Estimated by a model fitted to DFT

{"formula": "cubic Y2O3", "case": "extra N atom between lattice sites immediately neighbouring the B_Y substitutional defect", "xc": "ML-predicted HSE06", "binding energy (positive if they attract) (between neutral defects) [eV]": 1.31}
{"formula": "diamond cubic Si", "case": "complex of substitutional Pt and a vanadium interstitial defect", "xc": "surrogate hybrid DFT (HSE06)", "association energy (energy cost of separating the pair) for neutral pair from neutral constituents [eV]": 1.6}
{"formula": "θ-Al2O3", "case": "Sr_Al-Ti_Al complex", "xc": "ML-HSE06", "binding energy (positive if they attract) (Sr_Al(-1) + Ti_Al(-1) → Sr_Al–Ti_Al(-2)) [eV]": -0.29}
{"formula": "SiO2", "case": "F substituting O and migrating via a O vacancy, q = +3, α-quartz", "xc": "ML-predicted HSE06", "migration barrier [eV]": 3.31}
{"formula": "wurtzite ZnO", "case": "substitutional germanium on the zinc sublattice paired with silicon substituting for zinc", "xc": "surrogate HSE06", "binding energy (positive if they attract) (Ge_Zn(+2) + Si_Zn(+2) → Ge_Zn–Si_Zn(+4)) [eV]": -1.81}
{"formula": "4H-SiC", "case": "N_Si–V_Si complex in charge state 0", "xc": "ML-HSE06", "long-range migration barrier [eV]": 7.06}
{"formula": "polar orthorhombic HfO2", "case": "nearest-neighbour configuration of the Se-on-O substitution and a single La atom replacing Hf", "xc": "ML-HSE06", "remark": "shallow levels aren't counted", "-1/-2 thermodynamic level (from VBM) [eV]": 5.82}
{"formula": "HfZrO4", "sg": "Pc", "case": "Sc_Hf substitution beside In at a Hf site, an ordered alloy", "xc": "ML-predicted HSE06", "remark": "shallow levels aren't counted", "transition level below conduction band (+1/0) [eV]": 5.07}
{"formula": "zinc-blende GaAs", "case": "interstitial Pd [+1]", "xc": "estimated r2SCAN", "activation energy for migration [eV]": 0.29}
{"formula": "monoclinic ZrO2", "case": "C on Zr's site next to interstitial Mn", "xc": "ML-predicted HSE06", "binding energy, neutral complex from neutral partners [eV]": 2.17}
{"formula": "zinc-blende ZnS", "case": "interstitially diffusing N carrying total charge 0", "xc": "ML-HSE06", "migration barrier [eV]": 1.52}
{"formula": "zinc-blende InP", "case": "F interstitial next to Zn substituting for In", "xc": "ML-estimated HSE06", "remark": "shallow levels aren't counted", "thermodynamic charge transition level (0/-2) from the valence band [eV]": 0.83}